# Properties predicted by machine learning for possibly hypothetical materials (not first-principles results)

With ML-r²SCAN, we obtain for BaMgNBr (C2221) a hole mass of 3.6 m_e.
With ML-HSE, we obtain for Ir on In's site in InGa7N8 (Cm) (remark: further charges may be stable) a transition level above valence band (+1/0) of 1.44 eV.
With ML-r2SCAN+rVV10, we obtain for MnFeP8 (Cm) a shear modulus of 134 GPa.
Calculations on a Se-on-P antisite in HgInPSe (R3m) with ML-r2SCAN with HSE06 band edges (remark: further charges may be stable) yield a transition level above valence band (+1/0) of 0.62 eV.
Calculations on Zn3Hf (P6_3/mmc) with ML-r²SCAN (remark: without LO-TO splitting) yield a top optical phonon of 204 cm⁻¹.
With ML-r²SCAN, we obtain for Ti4ZnAl5 (P4/m) a resistivity at 300 K of 24.2 μΩ cm.
With ML-r2SCAN+rVV10 with HSE06 band edges, we obtain for P63/mmc Ti(10-10) on Fm-3m SnF3(100) (remark: this method failed a lab check) an electron barrier of 0.83 eV.
Calculations on Ag2HfO3 (P6_3) with ML-r2SCAN+U yield a bulk modulus of 112 GPa.
With ML-r2SCAN+rVV10, we obtain for a dilute Zr solute in titanium (P6_3/mmc) a heat of solution from its element of 0.34 eV.
Calculations on SrSn(OH)2S2 (P-3m1) with ML-r2SCAN+rVV10 yield an energy of formation of -1.47 eV per atom.
With ML-r²SCAN, we obtain for crystalline NbRu in contact with Al2O3, with 7 O/nm² at the interface (remark: a learned potential made the glass; this method failed a lab check) an effective work function of 4.69 eV.
Calculations on La4Ir3 (I-43d) with ML-r²SCAN yield an energy of formation of -0.75 eV per atom.
Calculations on TiAl(101)/YF3(111) with ML-r2SCAN+rVV10 (remark: this method failed a lab check) yield a work of separation of 0.88 J/m².
With ML-r2SCAN with HSE06 band edges, we obtain for Mn3Si on top of InAlAs2(001) (remark: this method failed a lab check) an electron barrier of 0.53 eV.
Calculations on Ta5Ru3 (Im-3m) with ML-r²SCAN yield a shear modulus of 97 GPa.
With ML-r2SCAN+rVV10 with HSE06 band edges, we obtain for hexagonal C(0001)/CaAl4O7(100), lattice match 2 (remark: this method failed a lab check) an electron barrier of 3.19 eV.